Estimates, from a fitted model

compound | ML-estimated forbidden gap [eV]
SnH5SrI2.3Br0.7N2, 2.71
Ag3Sb0.2As0.8S3 [R3c], 2.04
AgKHgSnS4, 1.92
Sn0.4Ge0.6S2, 3.06
YVS2O8, 2.78
Ge0.05Cd0.95Se, 1.81
Yb2Fe0.9Sb0.1S4, 1.52
Zr2AgF7, 3.25
Zr0.97Hf0.03Br3.1, 0.92
Ba6Ru2ON6 [R-3], 0.41
Nd2SiTe3O12, 4.17
TlAgS2, 1.31
K2Na4Cu2O5, 1.39
Cu2NiO6Tl2, 1.23
P0.9Sb0.1, 0.57
FeSi4P2.8Ge1.2 [P1], 0.96